Estimated by a model fitted to DFT

Q: What does ML-r²SCAN+rVV10 give for LiCoO2(0001) deposited on BaMg2Bi2(0001)?
A: The work of interfacial separation is 1.32 J/m².

Task: estimate the ML-r²SCAN+rVV10 result for P-3m1 PdTe2(0001) on Im-3m Na(100).
Answer: work of interfacial separation 1.19 J/m²

Task: estimate the ML-r²SCAN+rVV10 result for Cu(111) deposited on AlB2-type YSi2(10-11).
Answer: work of interfacial separation 2.35 J/m²

Q: What does ML-r²SCAN+rVV10 give for NdMg2(100) deposited on SrTl(100)?
A: The work of interfacial separation is 1.59 J/m².